compound, space group, system, method, isotopically pure κph [W m⁻¹ K⁻¹]
orthorhombic BiTeI, No. 62, at a temperature of 300 K, ML-r²SCAN+rVV10, 0.9